Estimates from a network trained on simulations for real and hypothetical materials (not first-principles results):

When Rb$_{2}$CaBeP$_{2}$ (space group Ibam) is calculated with ML-HSE06, the estimated band gap is 2.1 eV. When BaLaCuS$_{3}$ (space group Cmcm) is calculated with ML-HSE06, the estimated band gap is 2.2 eV. When Li$_{5}$TcO$_{6}$ (space group P2/c) is calculated with ML-HSE06, the estimated band gap is 2.7 eV. We ran ML-HSE06 on Al$_{2}$(CN$_{2}$)$_{3}$ (space group P6$_{3}$/mcm) and found that its estimated band gap is 3.8 eV.